Machine-learning estimates for known or invented materials (not first-principles results).

At the ML-DFT (r2SCAN) level, cubic Al3LaB in Pm-3m shows a bulk modulus −V(∂P/∂V) of 87 GPa.

According to ML-DFT (r2SCAN), tetragonal MnBiAu2Ca2 in I-4 has a bulk modulus −V(∂P/∂V) of 56 GPa.

At the ML-DFT (r2SCAN) level, triclinic CuVO5As in P-1 shows a bulk modulus −V(∂P/∂V) of 99 GPa.

At the ML-DFT (r2SCAN) level, orthorhombic MoSrBaSeO8 in Cmce shows a bulk modulus −V(∂P/∂V) of 61 GPa.